Values estimated by a neural network for possibly hypothetical materials (not simulated directly):

[ML-r²SCAN+rVV10] amorphous Zr40La34Al26 oxide (remark: a learned potential made the glass): elastic modulus (E) = 110 GPa
[ML-r2SCAN] K2TiTe3O12 (P-1): average electron effective mass = 0.66 m₀
[ML-HSE06 + SOC] Al0.6875Ga0.3125P/InAs0.625P0.3125N0.0625 heterojunction, strained to InSb (001) (remark: this method failed a lab check): ΔEv (Al0.6875Ga0.3125P relative to InAs0.625P0.3125N0.0625) = -0.02 eV
[ML-r²SCAN+rVV10] lead (111)–boron oxide (01−11) interface (remark: this method failed a lab check): ideal work of separation (W_sep) = 0.22 J/m2
[ML-r²SCAN+rVV10] 31GeO2–29SiO2–20PbO–20CaO glass (mol%) (remark: a learned potential made the glass): ΔEf = -2.41 eV atom⁻¹
[ML-r2SCAN] tetragonal LuCr2Te2 (I4/mmm, tetragonal): plasma energy = 2.44 eV
[ML-r²SCAN+rVV10] amorphous Sb27Te53Se20 (remark: a learned potential made the glass): ΔEf = -0.01 eV atom⁻¹
[ML-r2SCAN] crystalline Ir3ZrHf4 on a hafnium oxide substrate, with 2 O/nm² at the interface (remark: a learned potential made the glass; this method failed a lab check): effective work function (EWF) = 3.64 eV
[ML-r2SCAN] tetragonal Y9Hf4NiN14 (I4mm, tetragonal): plasma energy = 1.96 eV
[ML-r²SCAN+rVV10] trigonal TlHgC3Br4F11 (P3m1, trigonal): mh* = 5.3 m₀
[ML-HSE06 on a learned potential's paths] rhombohedral MgZn4Se5 (R3m, rhombohedral), zinc vacancy migration, ion charge: 2, path: the easiest: migration barrier Em = 1.12 eV
[ML-r2SCAN] monoclinic Ac3Se2As2 (C2/m, monoclinic): estimated electronic band gap = 0.54 eV
[ML-r²SCAN, quasi-harmonic to first order] tetragonal CoNi3SnPPt5 (P4/mmm, tetragonal): direction-averaged linear expansion coefficient αL(300 K) computed with the r2SCAN functional = 11.0 10⁻⁶/K
[ML-r²SCAN+rVV10 with HSE06 band edges] cubic zirconia (111) deposited on tetragonal zirconia (101): ΔEv (film relative to the substrate) = 0.41 eV
[ML-DD-r²SCANH with spin-orbit coupling] Ca2Y4Si7Sn3O25 (P4122): estimated electronic band gap = 5.18 eV
[ML-r²SCAN+rVV10] rhombohedral Bi (R-3m, rhombohedral), Pd in dilute solid solution: solution energy referenced to the solute's elemental chemical potential = 0.66 eV
[ML-r2SCAN] tetragonal Ti2Ta2Ir (I4/mmm, tetragonal): plasma energy = 4.64 eV
[ML-r²SCAN+rVV10 with HSE06 band edges] trigonal calcium magnesium nitride (10-11) deposited on tetragonal calcium molybdate (001): ΔEv (CaMg2N2 relative to CaMoO4) = 3.89 eV
[ML-r2SCAN] CaHf2Th2TeO12 (P-1): total (electronic + ionic) dielectric constant = 19.4
[ML-r2SCAN] monoclinic La6Ir3Sn(10-1) surface (P2_1/m, monoclinic): work function = 2.79 eV
[ML-r²SCAN+rVV10] amorphous Ge27Sb25Te48 (remark: a learned potential made the glass): elastic modulus (E) = 25.7 GPa
[ML-r2SCAN] orthorhombic Er3GeS2(103) surface (Immm, orthorhombic): NH3 adsorption energy (r2SCAN) = -0.88 eV
[ML-r²SCAN+rVV10] Zr0.67Al0.33O0.842N0.662 glass (remark: a learned potential made the glass): ΔEf = -2.60 eV atom⁻¹
[ML-GW (G0W0 from HSE06)] monoclinic KAgF2 (C2, monoclinic): estimated electronic band gap = 5.10 eV
[ML-r2SCAN] tetragonal Nb2B(112) surface (I4/mcm, tetragonal): surface energy σ = 2.97 J/m2
[ML-r²SCAN+rVV10] orthorhombic CuInHfSeS2(010) surface (Pmn2_1, orthorhombic): ionisation energy = 4.70 eV
[ML-r²SCAN+rVV10] monoclinic C12H8Br2N4Ni (P2_1/c, monoclinic): shear elastic modulus = 7.6 GPa
[ML-r2SCAN] monoclinic Ca3Mg7Sn2Sb2(20-1) surface (C2/m, monoclinic): work function = 2.90 eV
[ML-r2SCAN] triclinic Gd12Si5S28 (P1, triclinic): bulk modulus B0 = 65 GPa
[ML-r2SCAN] orthorhombic Ba3Lu4ZnO9 (Pmc2_1, orthorhombic): electronic dielectric constant = 4.98
[ML-r2SCAN] triclinic MoGe3P5 (P-1, triclinic): electrical resistivity at 300 K = 65 μΩ-cm
[ML-r²SCAN+rVV10 with HSE06 band edges] orthorhombic calcium manganite (100) deposited on trigonal SrMg2As2 (0001): ΔEv (CaMnO3 relative to SrMg2As2) = -1.84 eV